Surrogate-model predictions

compound & functional & remark & CBO (second layer − the first layer) [eV] \\
\hline
GaSb/InAs₀.₂₅P₀.₄₃₇₅Sb₀.₃₁₂₅ heterostructure, strained to InP (001) & ML-HSE06 with spin–orbit coupling & this method failed a lab check & -0.72 \\
Hg0.6875Zn0.3125S0.0625Te0.9375/Hg0.5Mg0.5S0.25Te0.75 on GaSb(001) & ML-HSE06 with spin–orbit coupling & this method failed a lab check & 0.34 \\
CdMgSe (12.5% Cd)/InAlP (62.5% In) heterostructure, strained to Al₀.₅₆₂₅Ga₀.₄₃₇₅P (001) & ML-HSE06 with spin–orbit coupling & this method failed a lab check & 0.06 \\
SiGe (78.125% Ge)/GaAs heterostructure, strained to GaAs (001) & ML-HSE06 with spin–orbit coupling & this method failed a lab check & -0.01 \\
AlAs0.9375P0.0625/Al0.125Ga0.875As on GaAs(001) & ML-HSE06 with spin–orbit coupling & this method failed a lab check & 0.01 \\
GaSb/CdS0.6875Te0.3125 on InP(001) & ML-HSE06 with spin–orbit coupling & this method failed a lab check & -0.76 \\
GaAs/ZnSe0.75Te0.25 on GaAs(001) & ML-HSE06 with spin–orbit coupling & this method failed a lab check & 0.18 \\
AlGaAs (81.25% Al)/Al₀.₆₂₅Ga₀.₃₇₅As₀.₅Sb₀.₅ heterostructure, strained to Ge (110) & ML-HSE06 with spin–orbit coupling & this method failed a lab check & -0.10 \\
InAs/InAs₀.₂₅P₀.₅Sb₀.₂₅ heterostructure, strained to GaSb (110) & ML-HSE06 with spin–orbit coupling & this method failed a lab check & 0.28 \\
In₀.₂₅Ga₀.₇₅As₀.₂₅P₀.₇₅/GeSn (3.125% Sn) heterostructure, strained to Ge (110) & ML-HSE06 with spin–orbit coupling & this method failed a lab check & -0.24 \\
InGaAs (18.75% In)/In₀.₁₂₅Al₀.₃₇₅Ga₀.₅As₀.₆₂₅Sb₀.₃₇₅ heterostructure, strained to InP (001) & ML-HSE06 with spin–orbit coupling & this method failed a lab check & 0.60 \\
CdS₀.₂₅Se₀.₃₇₅Te₀.₃₇₅/CdSeTe (25% Te) heterostructure, strained to GaAs (001) & ML-HSE06 with spin–orbit coupling & this method failed a lab check & -0.06 \\